A fitted model's guesses for real and hypothetical materials (not first-principles results).

Ga3Mn5 [Cmmm] by ML-r²SCAN => net magnetic moment μ 0.001 μB/atom
barium molybdate [I41/a], point defect H_i by ML-HSE (remark: further charges may be stable) => E_CBM - E(0/-) 0.69 eV
Ni2Gd2O5 [Pna21] by ML-r2SCAN+U => energy advantage of parallel spin alignment over the best alternative arrangement -18 meV per magnetic atom
Ga2MgSe2S2 [R-3m] by ML-r2SCAN+rVV10 and r2SCAN => αh 2.35